| compound | space group | case | theory | remark | result |
|---|---|---|---|---|---|
| Lu2Zn3Ga3Pd9O9 | Cm | neutral Zn vacancy, Zn-rich | ML-r2SCAN meta-GGA | - | formation energy 2.58 eV |
| I4₁/a BaAu₂O₄(110) covered by P6₃/mcm Hf₅Si₃(10-11) | - | - | ML-r²SCAN+rVV10 with HSE06 band edges | this method failed a lab check | electron barrier 1.02 eV |
| Mg1 Mn1 Se2 | P-4m2 | - | ML-r²SCAN+rVV10 and HSE06 | - | static dielectric constant 7.0 |
| amorphous Mo62Si21Hf17 oxynitride with 9% N | - | - | ML-r²SCAN with HSE06's shift | a learned potential made the glass; this method failed a lab check | predicted Tauc gap 3.79 eV |
| Cr1 Fe2 P2 Sn1 | Pmc2₁ | - | ML-r2SCAN meta-GGA | - | plasma frequency 1.44 eV |
| Ca1 F2 Si1 Ti1 | P3m1 | for T = 300 K | ML-r2SCAN meta-GGA | - | isotopically pure lattice thermal conductivity 4.5 W/(m K) |
| a-Fe-P-Co-Al (26 at.% P, 24 at.% Co and 11 at.% Al, balance Fe) | - | - | ML-r2SCAN meta-GGA | a learned potential made the glass | formation energy -0.23 eV/atom |
| Pm-3m SmRh(100) on I-42d ZnSiAs2(110) | - | - | ML-r²SCAN+rVV10 with HSE06 band edges | this method failed a lab check; 4f levels left out | electron barrier 1.01 eV |
| Ge1 Si7 | Pmma | - | ML-DD-RSH-CAM with spin-orbit coupling | - | predicted band gap 0.90 eV |
| O5 V2 | Pnma | Si_V | an ML model of the study of a defect (r²SCAN+rVV10, against HSE06's band edges) | further charges may be stable | defect's formation energy in mid-gap, under the growth that favours it 2.34 eV |
| melt-quenched amorphous SiTaAlON (17.5 at.% Si, 12.5 at.% Ta, 5.7 at.% Al, 43.8 at.% O and 20.6 at.% N) | - | - | an ML model of a learned potential | - | density 4.67 g/cm³ |
| Pb in Ag at 400 K | - | - | ML-r2SCAN meta-GGA | - | free energy of segregation to grain boundaries -0.34 eV |